Estimated by a model fitted to DFT

At the ML-estimated r²SCAN+rVV10 level, P-3m1 Sb2Te(0001) on I41/amd WB(001) shows a separation work of 1.2 J m⁻².
According to ML-estimated r²SCAN+rVV10, Pm-3m VRh3(110) on Pnma Sr2Si(100) (remark: this method failed a lab check: work of separation) has a separation work of 2.82 J m⁻².
At the ML-estimated r²SCAN+rVV10 level, the hexagonal AuSn(10-10)/tetragonal Hf3Ge2(100) interface shows a separation work of 2.59 J m⁻².
At the ML-estimated r²SCAN+rVV10 level, P4132 Ta3Al2C(100) on I4/mmm Sr4P2O(001) (remark: this method failed a lab check: work of separation) shows a separation work of 2.03 J m⁻².
According to ML-estimated r²SCAN+rVV10, the tetragonal CoSn2(110)/cubic Laves phase YRh2(111) interface has a separation work of 3.8 J m⁻².
At the ML-estimated r²SCAN+rVV10 level, Cmce Ga(100) on Fm-3m YB12(111) shows a separation work of 2.69 J m⁻².
According to ML-estimated r²SCAN+rVV10, P63/mmc Ti(10-11) on Fm-3m GeTe(100) (remark: this method failed a lab check: work of separation) has a separation work of 2.87 J m⁻².
According to ML-estimated r²SCAN+rVV10, P63/mmc Ti2AlN(0001) on R-3c Fe2O3(01-12) (remark: this method failed a lab check: work of separation) has a separation work of 4.08 J m⁻².